Estimates for ideal, clean interfaces

ML-predicted r2SCAN+rVV10 run on hexagonal Hf(10-10) on a hexagonal Ti(10-10) substrate finished: work of separation = 3.9 J/m²
ML-predicted r2SCAN+rVV10 run on P4/mbm Ta3B2(100) on Pm-3m LaSn3(110) finished: work of separation = 2.6 J/m²
ML-predicted r2SCAN+rVV10 run on L12 NbRh3(111) on a cubic RbF(100) substrate (remark: this method failed a lab check: work of separation) finished: work of separation = 0.6 J/m²
ML-predicted r2SCAN+rVV10 run on Cmcm TaB(111) on Fm-3m ScSb(100) finished: work of separation = 2.1 J/m²
ML-predicted r2SCAN+rVV10 run on 413 MAX phase AlTi4N3(0001) on a tetragonal ZrH2(112) substrate finished: work of separation = 2.9 J/m²
ML-predicted r2SCAN+rVV10 run on InSe(0001) [P63/mmc] on a hexagonal Al5C3N(0001) substrate finished: work of separation = 0.3 J/m²
ML-predicted r2SCAN+rVV10 run on C15 MgCu2(100) on a hexagonal Re(10-11) substrate finished: work of separation = 3.8 J/m²
ML-predicted r2SCAN+rVV10 run on bcc Cs(111) on a L12 Ni3Si(111) substrate finished: work of separation = 1 J/m²
ML-predicted r2SCAN+rVV10 run on cubic LaMg(100) on a hexagonal Ru(10-10) substrate finished: work of separation = 3.6 J/m²
ML-predicted r2SCAN+rVV10 run on tetragonal Zr2Ni(110) on a γ′-Cu3Al(100) substrate finished: work of separation = 3.5 J/m²
ML-predicted r2SCAN+rVV10 run on Zn(0001) on Si-ended Mo5Si3(110) (W5Si3 structure) (remark: this method has passed no lab check, and failed one on pairs that react) finished: work of separation = 1.8 J/m²
ML-predicted r2SCAN+rVV10 run on tetragonal Hf3Si2(110) on an orthorhombic VB(010) substrate finished: work of separation = 5.1 J/m²
ML-predicted r2SCAN+rVV10 run on cubic YIr2(100) on a monoclinic AlGa3N4(010) [wurtzite (11-20)] substrate (remark: this method failed a lab check: work of separation) finished: work of separation = 2.6 J/m²
ML-predicted r2SCAN+rVV10 run on orthorhombic P2O5(100) on a cubic K2PtCl6(110) substrate finished: work of separation = 0.2 J/m²
ML-predicted r2SCAN+rVV10 run on cubic YSe(100) on a hexagonal ZrB2(0001) substrate finished: work of separation = 3.2 J/m²
ML-predicted r2SCAN+rVV10 run on tetragonal Ba4As2O(001) on a cubic ZnSe(100) substrate finished: work of separation = 1.1 J/m²
ML-predicted r2SCAN+rVV10 run on rhombohedral Bi2GeTe4(0001) on a zinc-blende AlSb(111)B substrate finished: work of separation = 0.4 J/m²
ML-predicted r2SCAN+rVV10 run on fcc Pd(110) on a TaN(10-11) [P-62m] substrate finished: work of separation = 3.5 J/m²
ML-predicted r2SCAN+rVV10 run on tetragonal BaHfN2(001) on an orthorhombic Mg2SiO4(101) substrate finished: work of separation = 1.7 J/m²
ML-predicted r2SCAN+rVV10 run on orthorhombic SrSn(010) on a cubic AuZn(111) substrate finished: work of separation = 1.5 J/m²
ML-predicted r2SCAN+rVV10 run on Ag(111)–corundum-structured In2O3(11−20) interface (remark: this method failed a lab check: a work of adhesion's change between two substrates) finished: work of separation = 1.1 J/m²
ML-predicted r2SCAN+rVV10 run on Pmmn Cu3Al(021) on Fddd InOF(100) (remark: this method failed a lab check: work of separation) finished: work of separation = 2.2 J/m²
ML-predicted r2SCAN+rVV10 run on cubic LaZn(100) on an α-MoGe2(100) substrate finished: work of separation = 2.9 J/m²
ML-predicted r2SCAN+rVV10 run on hexagonal NbAu2(11-20) on a rock-salt LiH(100) substrate (remark: this method failed a lab check: work of separation) finished: work of separation = 1.2 J/m²
ML-predicted r2SCAN+rVV10 run on α-Ti2Se(110) on a hexagonal Zn(0001) substrate finished: work of separation = 2.3 J/m²
ML-predicted r2SCAN+rVV10 run on tetragonal TiSb2(101) on an antiperovskite Na3OCl(100) substrate (remark: this method failed a lab check: work of separation) finished: work of separation = 1.4 J/m²
ML-predicted r2SCAN+rVV10 run on P63/mmc Ti3AlC2(0001) on P63/mmc Ta2GaC(0001) finished: work of separation = 5.4 J/m²
ML-predicted r2SCAN+rVV10 run on Fm-3m Mg2Si(110) on I-42d AgInSe2(101) finished: work of separation = 1.1 J/m²
ML-predicted r2SCAN+rVV10 run on tetragonal PrOCl(001) on an orthorhombic PbCl2(100) substrate finished: work of separation = 0.3 J/m²
ML-predicted r2SCAN+rVV10 run on P4/mmm TaRu(101) on I4/mcm Ta5Si3(110) finished: work of separation = 4.5 J/m²
ML-predicted r2SCAN+rVV10 run on orthorhombic SrSn(001) on a rutile IrO2(110) substrate finished: work of separation = 2.6 J/m²
ML-predicted r2SCAN+rVV10 run on tetragonal Ti5Si4(101) on a cubic LaPb3(100) substrate finished: work of separation = 1.9 J/m²